Estimates for ideal, clean interfaces

Task: estimate the ML-predicted r2SCAN+rVV10 result for Rh(001) on SnO2(101) (rutile structure) (remark: this method failed a lab check: a work of adhesion's change between two substrates).
Answer: work of separation 2.36 J m⁻²

Q: What does ML-predicted r2SCAN+rVV10 give for C(0001) (graphite structure) with a Zn(0001) overlayer (remark: this method failed its lab check)?
A: The work of separation is 0.31 J m⁻².

Task: estimate the ML-predicted r2SCAN+rVV10 result for P213 RuSi(100) on P63mc CdS(10-10).
Answer: work of separation 1.17 J m⁻²

Task: estimate the ML-predicted r2SCAN+rVV10 result for L12 NbRh3(100) on top of orthorhombic SiSe2(110) (remark: this method failed a lab check: work of separation).
Answer: work of separation 1.86 J m⁻²

Task: estimate the ML-predicted r2SCAN+rVV10 result for I41/amd Mo2N(001) on P63/mmc TaS2(0001).
Answer: work of separation 2.1 J m⁻²

Q: What does ML-predicted r2SCAN+rVV10 give for bct In(110) on top of orthorhombic P2O5(100) (remark: this method failed a lab check: work of separation)?
A: The work of separation is 0.27 J m⁻².

Q: What does ML-predicted r2SCAN+rVV10 give for P42/mnm CoGa3(111) on P63/mmc WSe2(0001) (remark: this method failed a lab check: work of separation)?
A: The work of separation is 0.63 J m⁻².

Q: What does ML-predicted r2SCAN+rVV10 give for face-centered cubic Pt(111) on top of tetragonal CuAlS2(101) (remark: this method failed a lab check: work of separation)?
A: The work of separation is 1.76 J m⁻².

Task: estimate the ML-predicted r2SCAN+rVV10 result for cubic BaMoO3(110) on top of cubic Laves phase MgCu2(110).
Answer: work of separation 1.44 J m⁻²

Q: What does ML-predicted r2SCAN+rVV10 give for I41/amd Sn(110) on I4/mmm HfH2(101)?
A: The work of separation is 1.6 J m⁻².

Q: What does ML-predicted r2SCAN+rVV10 give for YSi(111) (CrB structure) with an Y(0001) overlayer (remark: this method has passed no lab check, and failed one on pairs that react)?
A: The work of separation is 2.09 J m⁻².

Task: estimate the ML-predicted r2SCAN+rVV10 result for Cmcm LaRh(010) on I4/mcm Ta2Si(211).
Answer: work of separation 2.54 J m⁻²

Task: estimate the ML-predicted r2SCAN+rVV10 result for tetragonal Ta4N5(001) on top of tetragonal BaTiO3(110) (remark: this method failed a lab check: work of separation).
Answer: work of separation 2.14 J m⁻²

Task: estimate the ML-predicted r2SCAN+rVV10 result for half-Heusler ZrCoBi(100) on top of orthorhombic Zn2SnO4(001) [spinel (100)].
Answer: work of separation 2.03 J m⁻²

Task: estimate the ML-predicted r2SCAN+rVV10 result for anti-ThCr2Si2-type Gd2BiO2(101) on top of B32 LiGa(111).
Answer: work of separation 1.14 J m⁻²

Q: What does ML-predicted r2SCAN+rVV10 give for P63/mmc NbSe2(0001) on P21/m Ir4Si5(001)?
A: The work of separation is 1.77 J m⁻².

Q: What does ML-predicted r2SCAN+rVV10 give for Im-3m W(110) on I4/mcm Nb5Si3(100)?
A: The work of separation is 4.68 J m⁻².

Q: What does ML-predicted r2SCAN+rVV10 give for B1 NdTe(100) on top of stannite-type Cu2CdGeTe4(110) (remark: this method failed a lab check: work of separation)?
A: The work of separation is 0.82 J m⁻².

Q: What does ML-predicted r2SCAN+rVV10 give for Pm-3m CsCl(110) on I4/mmm Ba2HfS4(001)?
A: The work of separation is 0.31 J m⁻².

Q: What does ML-predicted r2SCAN+rVV10 give for tetragonal BaTiO3(110) on top of cubic AlP(110)?
A: The work of separation is 1.83 J m⁻².

Q: What does ML-predicted r2SCAN+rVV10 give for monoclinic V2O5(001) on top of rhombohedral double perovskite Ba2BiSbO6(10-11)?
A: The work of separation is 0.57 J m⁻².

Task: estimate the ML-predicted r2SCAN+rVV10 result for B32 LiGa(111) on top of cubic La(111).
Answer: work of separation 1.47 J m⁻²

Task: estimate the ML-predicted r2SCAN+rVV10 result for hexagonal Zr(0001) on top of cubic Ir3Ge7(110).
Answer: work of separation 3.56 J m⁻²

Q: What does ML-predicted r2SCAN+rVV10 give for trigonal CaMg2N2(0001) on top of hexagonal MoTe2(0001)?
A: The work of separation is 0.56 J m⁻².